Q: What does ML-r²SCAN with HSE06's shift give for glassy hafnium strontium oxynitride (Hf0.79Sr0.21O1.439N0.234) (remark: a learned potential made the glass; this method failed a lab check)?
A: The predicted Tauc gap is 4.2 eV.

Task: estimate the ML-r²SCAN with HSE06's shift result for glassy Ga0.41Bi0.37Te0.22 (remark: a learned potential made the glass; this method failed a lab check).
Answer: predicted Tauc gap 0.5 eV

Task: estimate the ML-r²SCAN with HSE06's shift result for glassy Te0.55Se0.28Ga0.17 (remark: a learned potential made the glass; this method failed a lab check).
Answer: predicted Tauc gap 0.7 eV

Q: What does ML-r²SCAN with HSE06's shift give for glassy Ta0.89Ge0.11Ox (remark: a learned potential made the glass; this method failed a lab check)?
A: The predicted Tauc gap is 4.7 eV.

Task: estimate the ML-r²SCAN with HSE06's shift result for glassy Zr0.61La0.39O1.8 (remark: a learned potential made the glass; this method failed a lab check).
Answer: predicted Tauc gap 5.2 eV

Task: estimate the ML-r²SCAN with HSE06's shift result for glassy silicon aluminum lanthanum oxynitride (Si0.57Al0.26La0.17O0.714N0.714) (remark: a learned potential made the glass; this method failed a lab check).
Answer: predicted Tauc gap 4.7 eV

Q: What does ML-r²SCAN with HSE06's shift give for glassy Se0.63Si0.28Sb0.09 (remark: a learned potential made the glass; this method failed a lab check)?
A: The predicted Tauc gap is 2.1 eV.

Q: What does ML-r²SCAN with HSE06's shift give for glassy Se0.66Sb0.21Ta0.13 (remark: a learned potential made the glass; this method failed a lab check)?
A: The predicted Tauc gap is 1.4 eV.

Task: estimate the ML-r²SCAN with HSE06's shift result for melt-quenched amorphous TaNbLaO$_{x}$ (Ta:Nb:La = 64:26:10) (remark: a learned potential made the glass; this method failed a lab check).
Answer: predicted Tauc gap 4.4 eV

Q: What does ML-r²SCAN with HSE06's shift give for glassy Ge0.59Te0.29Se0.12 (remark: a learned potential made the glass; this method failed a lab check)?
A: The predicted Tauc gap is 0.4 eV.

Task: estimate the ML-r²SCAN with HSE06's shift result for glassy Si0.37Y0.32B0.31O1.69 (remark: a learned potential made the glass; this method failed a lab check).
Answer: predicted Tauc gap 6.6 eV

Task: estimate the ML-r²SCAN with HSE06's shift result for amorphous Zr68B25Sc7 oxynitride with 26% N (remark: a learned potential made the glass; this method failed a lab check).
Answer: predicted Tauc gap 3.7 eV

Task: estimate the ML-r²SCAN with HSE06's shift result for glassy silicon boron oxynitride (Si0.53B0.47O1.094N0.447) (remark: a learned potential made the glass; this method failed a lab check).
Answer: predicted Tauc gap 5.5 eV

Q: What does ML-r²SCAN with HSE06's shift give for glassy aluminum lithium oxynitride (Al0.56Li0.44O0.982N0.052) (remark: a learned potential made the glass; this method failed a lab check)?
A: The predicted Tauc gap is 5.2 eV.

Task: estimate the ML-r²SCAN with HSE06's shift result for glassy S0.66Sb0.34 (remark: a learned potential made the glass; this method failed a lab check).
Answer: predicted Tauc gap 1.8 eV

Task: estimate the ML-r²SCAN with HSE06's shift result for glassy germanium tantalum calcium oxynitride (Ge0.87Ta0.08Ca0.05O0.3N1.127) (remark: a learned potential made the glass; this method failed a lab check).
Answer: predicted Tauc gap 3.1 eV

Q: What does ML-r²SCAN with HSE06's shift give for amorphous Hf54Al23Zr23 oxide (remark: a learned potential made the glass; this method failed a lab check)?
A: The predicted Tauc gap is 5.4 eV.

Task: estimate the ML-r²SCAN with HSE06's shift result for glassy Se0.37As0.25Sb0.22Te0.16 (remark: a learned potential made the glass; this method failed a lab check).
Answer: predicted Tauc gap 1.1 eV

Q: What does ML-r²SCAN with HSE06's shift give for amorphous Ge65Pb35 oxide (remark: a learned potential made the glass; this method failed a lab check)?
A: The predicted Tauc gap is 4.0 eV.

Q: What does ML-r²SCAN with HSE06's shift give for glassy yttrium silicon oxynitride (Y0.68Si0.32O0.199N0.974) (remark: a learned potential made the glass; this method failed a lab check)?
A: The predicted Tauc gap is 3.2 eV.

Q: What does ML-r²SCAN with HSE06's shift give for glassy aluminum silicon hafnium gallium oxynitride (Al0.65Si0.16Hf0.13Ga0.06O1.279N0.244) (remark: a learned potential made the glass; this method failed a lab check)?
A: The predicted Tauc gap is 5.0 eV.

Task: estimate the ML-r²SCAN with HSE06's shift result for amorphous Ga85In8Ca7 oxide (remark: a learned potential made the glass; this method failed a lab check).
Answer: predicted Tauc gap 3.3 eV

Task: estimate the ML-r²SCAN with HSE06's shift result for glassy hafnium aluminum yttrium lanthanum oxynitride (Hf0.32Al0.32Y0.21La0.15O0.664N0.664) (remark: a learned potential made the glass; this method failed a lab check).
Answer: predicted Tauc gap 3.5 eV

Q: What does ML-r²SCAN with HSE06's shift give for amorphous Si66Ni21Zn13 oxide (remark: a learned potential made the glass; this method failed a lab check)?
A: The predicted Tauc gap is 5.1 eV.

Task: estimate the ML-r²SCAN with HSE06's shift result for glassy Si0.86P0.07Ba0.07Ox (remark: a learned potential made the glass; this method failed a lab check).
Answer: predicted Tauc gap 7.1 eV

Q: What does ML-r²SCAN with HSE06's shift give for glassy Se0.62As0.22Ge0.16 (remark: a learned potential made the glass; this method failed a lab check)?
A: The predicted Tauc gap is 1.7 eV.

Q: What does ML-r²SCAN with HSE06's shift give for glassy S0.43Ge0.38Sb0.19 (remark: a learned potential made the glass; this method failed a lab check)?
A: The predicted Tauc gap is 0.7 eV.

Q: What does ML-r²SCAN with HSE06's shift give for glassy LaYOx (La:Y = 94:6) (remark: a learned potential made the glass; this method failed a lab check)?
A: The predicted Tauc gap is 4.9 eV.

Q: What does ML-r²SCAN with HSE06's shift give for glassy In0.63Hf0.26Sn0.11O1.69 (remark: a learned potential made the glass; this method failed a lab check)?
A: The predicted Tauc gap is 2.8 eV.

Q: What does ML-r²SCAN with HSE06's shift give for glassy SiHfOx (Si:Hf = 84:16) (remark: a learned potential made the glass; this method failed a lab check)?
A: The predicted Tauc gap is 6.5 eV.

Task: estimate the ML-r²SCAN with HSE06's shift result for amorphous B59Nb33Bi8 oxide (remark: a learned potential made the glass; this method failed a lab check).
Answer: predicted Tauc gap 4.4 eV

Task: estimate the ML-r²SCAN with HSE06's shift result for glassy P0.6Se0.27Te0.13 (remark: a learned potential made the glass; this method failed a lab check).
Answer: predicted Tauc gap 1.1 eV